Neural-network predictions for possibly hypothetical materials

orthorhombic InTa3N6 (space group Cmc21, orthorhombic) / ML-r²SCANh / low-frequency dielectric constant 45
InAl2Sb3 (space group Cmc21) / ML-r²SCANh / low-frequency dielectric constant 12
Co2UO6 (space group Pbcn) / ML-r²SCAN+U and HSE06 / low-frequency dielectric constant 16
cubic Mg4As2S (space group Fd-3m, cubic) / ML-HSEsol / low-frequency dielectric constant 10
orthorhombic Sr2Pb2CuFeO6 (space group Pmc21, orthorhombic) / ML-r²SCAN+U and HSE06 / low-frequency dielectric constant 19
GdFeO3 perovskite / ML-r²SCAN+U and HSE06 / low-frequency dielectric constant 25
cubic La3Bi5O12 (space group I-43m, cubic) / ML-DFT (r2SCAN) / low-frequency dielectric constant 18
Sr7Ca7Ti2B12O36 (space group Imm2) / ML-DFT (r2SCAN) / low-frequency dielectric constant 11
orthorhombic K5GaSn2 (space group Pmm2, orthorhombic) / ML-r²SCAN and PBEsol+U / low-frequency dielectric constant 16
trigonal AcInWO6 (space group P3m1, trigonal) / ML-DFT (r2SCAN) / low-frequency dielectric constant 22
tetragonal KNaLiPS4 (space group I-4, tetragonal) / ML-DFT (r2SCAN) / low-frequency dielectric constant 8
triclinic Zn7Ga6Si3Ge10N28 (space group P-1, triclinic) / ML-DFT (r2SCAN) / low-frequency dielectric constant 10
monoclinic NaLiCo5O10 (space group C2/m, monoclinic) / ML-hybrid DFT (HSE06) / low-frequency dielectric constant 11
orthorhombic Ba2CdF6 (space group Cmce, orthorhombic) / ML-r²SCAN and HSE06 / low-frequency dielectric constant 10
CsCoAlF6 (space group Cc) / ML-r²SCAN and HSE06 / low-frequency dielectric constant 7
tetragonal Sr2Al(PO4)(OH)4 (space group I-4, tetragonal) / ML-r²SCAN+rVV10 / low-frequency dielectric constant 8
monoclinic AgNb(PO4)2 (space group C2/m, monoclinic) / ML-r²SCANh / low-frequency dielectric constant 11
CaAlCl5 (space group C2/c) / ML-r²SCAN and r²SCAN+rVV10 / low-frequency dielectric constant 4.6
monoclinic GeV2I6 (space group C2/m, monoclinic) / ML-r²SCAN+U+rVV10 and HSE06 / low-frequency dielectric constant 10
BaV2SiO8 (space group C2/m) / ML-DFT (r2SCAN) / low-frequency dielectric constant 11
C13H9NO4 (space group P-1) / ML-DFT (r2SCAN) / low-frequency dielectric constant 4.4
orthorhombic NaP5 (space group Pna21, orthorhombic) / ML-DFT (r2SCAN) / low-frequency dielectric constant 12
tetragonal CdBe4Te5 (space group I-4, tetragonal) / ML-HSEsol / low-frequency dielectric constant 9
monoclinic InNpBr4 (space group C2/c, monoclinic) / ML-r²SCAN and r²SCAN+rVV10 / low-frequency dielectric constant 13
orthorhombic LiBaO2 (space group Pmmn, orthorhombic) / ML-r²SCAN+U, with HSE06's ε∞ / low-frequency dielectric constant 17
Y3NbO5(OH)3 (space group P21/m) / ML-r²SCAN+U and HSE06 / low-frequency dielectric constant 15
rhombohedral CsGdO2 (space group R-3m, rhombohedral) / ML-PBE0 / low-frequency dielectric constant 20
monoclinic RaSr2(O2)3 (space group C2/m, monoclinic) / ML-DFT (r2SCAN) / low-frequency dielectric constant 14
rhombohedral CeHg2IrF12 (space group R-3, rhombohedral) / ML-DFT (r2SCAN) / low-frequency dielectric constant 9
orthorhombic BaCuCrS3 (space group Cmcm, orthorhombic) / ML-DFT (r2SCAN) / low-frequency dielectric constant 18
orthorhombic TlAgNpS3 (space group Cmcm, orthorhombic) / ML-DFT (r2SCAN) / low-frequency dielectric constant 21
CsLuS2 (space group P2/m) / ML-r²SCAN and r²SCAN+rVV10 / low-frequency dielectric constant 11